ML estimates

Formula & Space group & Case & Method & Remark & Result \\
\hline
hexagonal MgB2(10-11) on top of cubic SrZrO3(100) & - & - & ML-r²SCAN+rVV10 with HSE06 band edges & this method failed a lab check & electron barrier 1.09 eV \\
hexagonal BaMgPt8B2 & P6/mmm & - & ML-DFT-r2SCAN & - & shear modulus 57 GPa \\
tetragonal NH4PdBr3 & P-4m2 & - & ML-DFT-r2SCAN & - & mean electron effective mass 0.38 electron masses \\
triclinic GaAg & P-1 & - & ML-DFT-r2SCAN & - & estimated band gap 0.00 eV \\
Cmcm BaPd(111) on C2/m As2Te3(100) & - & - & ML-r²SCAN+rVV10 & this method failed a lab check & work of separation 1.26 J/m² \\
TbBO3 & R-3c & (11-20) surface & ML-DFT-r2SCAN & - & surface energy 1.06 J/m² \\
tetragonal Rb2Sn4SeBr8 & I4/m & - & ML-HSEsol & - & electronic permittivity 4.55 \\
Ni56Co22Al8P14 glass & - & - & ML-DFT-r2SCAN & a learned potential made the glass & density 7.89 g/cm³ \\
trigonal W2MoS6 & P3m1 & temperature: 300 & ML-r²SCAN+rVV10 & - & mean lattice thermal conductivity with one isotope of each element at 300 K by the Boltzmann equation in r2SCAN 127 W/(m K) \\
amorphous Si0.61B0.16Al0.13Y0.1O0.775N0.687 & - & - & ML-r²SCAN with HSE06's shift & a learned potential made the glass; this method failed a lab check & estimated Tauc gap 4.85 eV \\
tetragonal ScSi3N5 & I4/m & neutral N vacancy defect, N-rich & ML-DFT-r2SCAN & - & formation energy 4.21 eV \\
orthorhombic TiGeO4 & Cmmm & - & ML-r²SCAN+U and HSE06 & - & static dielectric constant 51.5 \\
trigonal ordered Mg0.8Cd0.2Se0.1Te0.9 (0001) & P3m1 & - & ML-DFT-r2SCAN & - & ionization potential 5.71 eV \\
rhombohedral Ti4Cu7Pt2Au3 & R3m & - & ML-DFT-r2SCAN & - & formation energy -0.35 eV per atom \\
rhombohedral YAu3O3 & R-3c & - & ML-r²SCANh & - & static dielectric constant 12.1 \\
amorphous Ga6As33Sb27Te34 & - & - & ML-DFT-HSE06 & a learned potential made the glass & estimated gap without tail states 1.30 eV \\
NaHoTe2 & P-3 & - & ML-r²SCAN+rVV10 & without LO-TO splitting & highest zone-center phonon frequency 170 cm⁻¹ \\
MgSr2GaO4F & I4/mcm & neutral F vacancy, F-rich & ML-DFT-r2SCAN & - & formation energy 6.76 eV \\
Sn5Ir6Au15 & I4/mmm & - & ML-r²SCAN, quasi-harmonic to first order & - & mean linear thermal expansion at 300 K by r2SCAN 13.3 10⁻⁶/K \\
rhombohedral AlSiSe (0001) & R-3m & - & ML-r²SCAN+D4 & - & ionization potential 5.10 eV \\
cubic NiSnF6 (01-12) & Fm-3m & - & ML-DFT-r2SCAN & - & surface energy 0.51 J/m² \\
R-3m Ca2PI(0001) on P42/nmc HfO2(101) & - & - & ML-r²SCAN+rVV10 with HSE06 band edges & - & valence offset (film less substrate) 2.41 eV \\
monoclinic Rb3AlF6 (100) & P21/c & - & ML-DFT-r2SCAN & - & surface energy 0.32 J/m² \\
Co60Zr28Hf12 glass & - & - & ML-DFT-r2SCAN & a learned potential made the glass & formation energy -0.10 eV/atom \\